These calculated values have been blurred a little, so none is exact.

For Cl on O's site next to S on O's site in β-Ga2O3 (C2/m), the approximate HSE06 E_b (neutral defects, > 0 is attractive) is -0.38 eV.
Within approximate HSE06, the E_b (neutral defects, > 0 is attractive) for Ag on Zn's site next to interstitial H in wurtzite ZnO (P63mc) comes to 1.9 eV.
Within approximate HSE06, the E_b (neutral defects, > 0 is attractive) for the H(i)–P(Si) complex in diamond cubic Si (Fd-3m) comes to about 1.5 eV.
Within the approximate HSE06 approximation, the E_b (neutral defects, > 0 is attractive) for interstitial H next to interstitial H in hexagonal La2O3 (P-3m1) takes the value about 3.68 eV.
The entry for the V(O)–N(O) complex in theta-Al2O3 records the approximate HSE06 E_b (neutral defects, > 0 is attractive) as 0.86 eV.
The table lists the approximate HSE06 E_b (neutral defects, > 0 is attractive) for the V(O)–F(O) complex in tetragonal SrTiO3 (remark: sensitive to the host's soft mode; the perfect host can distort, which the reference lacks) as -0.4 eV.
